Estimated by a model fitted to DFT

{"formula": "rhombohedral Bi(01-12)/rhombohedral ZnCO3(10-14)", "xc": "surrogate r2SCAN+rVV10", "remark": "this method failed a lab check: work of separation", "work of separation [J m⁻²]": 0.28}
{"formula": "tetragonal CoPt(101)/tetragonal Sn(100)", "xc": "surrogate r2SCAN+rVV10", "work of separation [J m⁻²]": 2.58}
{"formula": "cubic GeTe(111)/pyrochlore Gd2Sn2O7(110)", "xc": "surrogate r2SCAN+rVV10", "work of separation [J m⁻²]": 0.59}
{"formula": "orthorhombic HfSi2(001)/orthorhombic Nb3B4(001)", "xc": "surrogate r2SCAN+rVV10", "work of separation [J m⁻²]": 3.74}
{"formula": "cubic TiC(100)/h-YInO3(10-10)", "xc": "surrogate r2SCAN+rVV10", "remark": "this method failed a lab check: work of separation", "work of separation [J m⁻²]": 1.16}
{"formula": "body-centered cubic Na(111)/cubic Laves phase YRh2(110)", "xc": "surrogate r2SCAN+rVV10", "work of separation [J m⁻²]": 1.45}
{"formula": "I4/mmm BaO2(001) on Cmcm NaAlF4(010)", "xc": "surrogate r2SCAN+rVV10", "work of separation [J m⁻²]": 0.35}
{"formula": "Cmc21 WP2(021) on P63mc Ru7B3(10-10)", "xc": "surrogate r2SCAN+rVV10", "work of separation [J m⁻²]": 4.25}
{"formula": "Pm-3m RuAl(100) on I-42d CuGaS2(110)", "xc": "surrogate r2SCAN+rVV10", "remark": "this method failed a lab check: work of separation", "work of separation [J m⁻²]": 3.33}
{"formula": "FeB-type ZrGe(110)/cubic CaS(100)", "xc": "surrogate r2SCAN+rVV10", "remark": "this method failed a lab check: work of separation", "work of separation [J m⁻²]": 0.74}
{"formula": "hexagonal Yb3Si5(10-11)/hexagonal Ta3AlC2(0001)", "xc": "surrogate r2SCAN+rVV10", "work of separation [J m⁻²]": 3.54}
{"formula": "P4/mbm V3B2(201) on Fm-3m LaH2(110)", "xc": "surrogate r2SCAN+rVV10", "work of separation [J m⁻²]": 2.27}
{"formula": "interface between Al(111) and Sn-terminated Ti2SnC(0001)", "xc": "surrogate r2SCAN+rVV10", "remark": "this method has passed no lab check, and failed one on pairs that react", "work of separation [J m⁻²]": 1.72}
{"formula": "hexagonal Nd(0001)/hexagonal Hf5Ge3(10-11)", "xc": "surrogate r2SCAN+rVV10", "work of separation [J m⁻²]": 2.54}
{"formula": "Cu3Au-type HfIr3(110)/MgCu2-type YPt2(110)", "xc": "surrogate r2SCAN+rVV10", "work of separation [J m⁻²]": 4.79}
{"formula": "hexagonal ScB2(11-20)/tetragonal Si3Ge(110) [diamond structure (100)]", "xc": "surrogate r2SCAN+rVV10", "remark": "this method failed a lab check: work of separation", "work of separation [J m⁻²]": 3.08}
{"formula": "cubic ZrO2(110)/half-Heusler TmNiSb(110)", "xc": "surrogate r2SCAN+rVV10", "work of separation [J m⁻²]": 1.78}
{"formula": "face-centered cubic Pt(100)/trigonal TiSe2(0001)", "xc": "surrogate r2SCAN+rVV10", "work of separation [J m⁻²]": 1.54}
{"formula": "hexagonal CdS(10-10)/tetragonal HgCdTe2(001) [zincblende (100)]", "xc": "surrogate r2SCAN+rVV10", "work of separation [J m⁻²]": 0.34}
{"formula": "I41md NbAs(001) on I4/mmm Mn2Au(001)", "xc": "surrogate r2SCAN+rVV10", "work of separation [J m⁻²]": 4.65}
{"formula": "R-3c LaCuO3(01-12) on P4/nmm ThOS(001)", "xc": "surrogate r2SCAN+rVV10", "remark": "this method failed a lab check: work of separation", "work of separation [J m⁻²]": 1.75}
{"formula": "orthorhombic LaRh(111)/tetragonal TaAs(101)", "xc": "surrogate r2SCAN+rVV10", "work of separation [J m⁻²]": 2.7}
{"formula": "tetragonal Nb4N5(100)/hexagonal LiPd(10-11)", "xc": "surrogate r2SCAN+rVV10", "work of separation [J m⁻²]": 1.96}
{"formula": "hexagonal Mg(0001)/FeSi-type PdGa(110)", "xc": "surrogate r2SCAN+rVV10", "work of separation [J m⁻²]": 2.36}